Please note that all values here are machine-learned estimates of the indicated method's results, not actual calculations or measurements. Some random noise has been added.

The association energy for neutral defects (energy cost of separating the pair) that ML-estimated HSE06 hybrid DFT assigns to the (As_Be + Sr_Be) complex in bromellite (BeO) is 0.78 eV.
According to ML-estimated r2SCAN meta-GGA, the interface segregation energy (referenced to the dopant inside the semiconductor, negative if the best interface site attracts it) for one Ta atom in an interstitial position at the junction of YGe and SiGe (100) (remark: an idealized interface) equals -2.2 eV.
ML-estimated HSE06 hybrid DFT puts the trapping energy (energy released when the neutral cluster binds one more neutral interstitial) for the Sb4V complex in Si with the Fe_i defect attached at 1.2 eV.
Property: relaxed interfacial work of separation; system: a layer of Pt (001) on a substrate of Li-terminated γ-LiAlO2-type LiAlO2 (101) with Cl impurities at 1.3e15 cm⁻² sandwiched between them (remark: not checked against measurements); ML-estimated r2SCAN meta-GGA value: about 0.6 J/m^2.
The short answer is that the ML-estimated r2SCAN meta-GGA interfacial segregation energy (energy at the preferred interface site, taking the semiconductor interior as zero) for the TaGe2/Si (100) heterointerface hosting the S interstitial (remark: an idealized interface) is about -2.4 eV.
Within the ML-estimated HSE06 hybrid DFT approximation, the pair binding energy for neutral pair from neutral constituents (positive means attraction) for O on Si's site next to interstitial Pt in diamond cubic Si (Fd-3m) takes the value 2.6 eV.
For a system consisting of an As–Cl defect pair (AsC–ClC) in 4H-SiC, the ML-estimated HSE06 hybrid DFT E_bind (positive = bound) for neutral defects is 0.96 eV.
The table lists the ML-estimated r2SCAN meta-GGA segregation energy (negative when the best interface site is more stable than a site inside the semiconductor) for one Au atom in an interstitial position at the plane of contact between Mo3Si and Ge (111) (remark: an idealized interface) as about -3.15 eV.
For the Yb/Si (100) interface with a single W interstitial (remark: an idealized interface), ML-estimated r2SCAN meta-GGA gives the bulk-to-interface transfer energy (dopant energy at the best interface site minus that in the semiconductor) as -0.82 eV.
At the ML-estimated r2SCAN meta-GGA level, the work of separation (relaxed, with the impurity staying on whichever surface gives the lower energy) for cubic perovskite-type KTaO3 (110) coated with Rh (111), with 0.55 ML of Cl at the boundary (remark: not checked against measurements) is about 0.11 J/m^2.
For a vacant site bordered by one As and three Sn in substitutional positions in diamond-cubic germanium, we find the ML-estimated HSE06 hybrid DFT vacancy-dopant cluster binding energy (amount by which the neutral cluster lies below all its isolated neutral parts) to be 3.41 eV.
This section concerns one Ti atom in an interstitial position attached to a cluster of three Te substituted next to a vacancy in α-Ge (remark: all defects neutral), whose incremental interstitial binding energy in ML-estimated HSE06 hybrid DFT is 1.33 eV.
For B at a site normally held by Si at the interface that Si (100) forms with TiB (remark: an idealized interface), the ML-estimated r2SCAN meta-GGA segregation energy (minimum dopant energy over interface sites minus its energy within the semiconductor) is -1.1 eV.
